Surrogate-model predictions

| compound | space group | case | functional | remark | result |
|---|---|---|---|---|---|
| Al₂O₃ | C2/m | migration of the As_O–V_O pair, θ-phase, 1+ charge state | surrogate r2SCAN | - | migration barrier 2.83 eV |
| h-BN | P6₃/mmc | pair made of a Fe substitutional on B and an O substitutional on N | ML-HSE06 | - | binding energy (positive if they attract) (between neutral defects) 4.35 eV |
| ZrO2 | P42/nmc | Co migration by the interstitial mechanism, tetragonal, charge +1 | ML-r2SCAN | - | migration barrier 1.91 eV |
| beta-N₄Si₃ | - | pair made of a C substitutional on N and a Sr substitutional on Si | estimated HSE06 | - | binding energy (positive if they attract) (C_N(-1) + Sr_Si(-1) → C_N–Sr_Si(-2)) 0.04 eV |
| Cu₂O | Pn-3m | pair made of a C substitutional on O and a Cu-on-O antisite defect | surrogate HSE06 | - | binding energy (positive if they attract) (C_O(0) + Cu_O(+1) → C_O–Cu_O(+1)) 1.52 eV |
| GaInO₄Zn | P2/m | pair made of a Ca substitutional on Ga and a F substitutional on O, an ordered alloy | surrogate HSE06 | - | binding energy (positive if they attract) (Ca_Ga(0) + F_O(+1) → Ca_Ga–F_O(+1)) 0.48 eV |
| Ga2O3 | C2/m | B migration by the interstitial mechanism, β-phase, charge -1 | estimated r2SCAN | - | migration barrier 1.63 eV |
| alpha-quartz SiO2 | P3221 | C on O's site next to interstitial vanadium (V, which isn't a vacancy) | ML-HSE06 | - | binding energy (positive if they attract) (C_O(-1) + vanadium_i(+1) → C_O–vanadium_i(0)) 3.78 eV |
| diamond cubic Si | Fd-3m | pair made of substitutional Be and substitutional C | ML-HSE06 | - | binding energy (positive if they attract) (Be_Si(-2) + C_Si(0) → Be_Si–C_Si(-2)) 0.15 eV |
| B4 OZn | - | pair made of the F interstitial and the Li interstitial | surrogate HSE06 | - | binding energy (positive if they attract) (F_i(0) + Li_i(+1) → F_i–Li_i(+1)) 0.39 eV |
| tetragonal SrTiO3 | I4/mcm | Zr on Ti's site next to a vacancy of Ti | estimated HSE06 | shallow levels aren't counted | transition level above valence band (0/-4) 1.26 eV |
| alpha-OSn | P4/nmm | pair made of a N substitutional on O and the Mn interstitial | ML-estimated HSE06 | shallow levels aren't counted | transition level above valence band (+2/+1) 0.45 eV |
| monoclinic HfO2 | P21/c | Si on Hf's site next to interstitial vanadium (V, which isn't a vacancy) | ML-estimated HSE06 | - | binding energy (positive if they attract) (Si_Hf(0) + vanadium_i(+3) → Si_Hf–vanadium_i(+3)) 1.49 eV |
| N₂OSi₂ | Cmc2₁ | Gaᵢ diffusion, orthorhombic, 3+ charge state | ML-HSE06 | - | migration barrier 0.83 eV |
| GaN | P6₃mc | migration of the Ni_Ga–V_Ga pair, wurtzite, 2- charge state | surrogate HSE06 | - | migration barrier 2.43 eV |
| HfZrO4 | Pc | In on Zr's site next to La on Zr's site, an ordered alloy | ML-estimated HSE06 | shallow levels aren't counted | transition level below conduction band (0/-2) 4.37 eV |
| Se₂W | P6₃/mmc | Tiᵢ diffusion, bulk 2H, neutral charge state | ML-estimated r2SCAN | - | migration barrier 1.56 eV |
| zinc-blende GaAs | F-43m | As on Ga's site next to Be on Ga's site | estimated HSE06 | shallow levels aren't counted | transition level above valence band (+1/0) 0.71 eV |
| AlAs | F-43m | Cl migration by the vacancy mechanism, zinc-blende, on As's site, paired with a vacancy of As, charge +3 | ML-r2SCAN | - | migration barrier 2.39 eV |
| O₃Y₂ | Ia-3 | migration of the Si_O–V_O pair, bixbyite, neutral charge state | ML-r2SCAN | - | migration barrier 2.52 eV |
| w-AlN | - | pair made of a Zn substitutional on Al and the Cr interstitial | ML-estimated HSE06 | - | binding energy (positive if they attract) (Zn_Al(0) + Cr_i(+3) → Zn_Al–Cr_i(+3)) 1.24 eV |
| rutile O₂Ti | P4₂/mnm | pair made of a Mg substitutional on Ti and a Si substitutional on Ti | ML-estimated HSE06 | - | binding energy (positive if they attract) (between neutral defects) 0.43 eV |
| 3C-CSi | F-43m | pair made of a S substitutional on C and the Ni interstitial | surrogate HSE06 | - | binding energy (positive if they attract) (S_C(+2) + Ni_i(0) + e⁻ → S_C–Ni_i(+1)) 0.11 eV |
| HfSiO4 | I41/amd | Mg on Si's site next to P on Si's site | ML-estimated HSE06 | - | binding energy (positive if they attract) (Mg_Si(+1) + P_Si(+1) → Mg_Si–P_Si(+2)) 0.06 eV |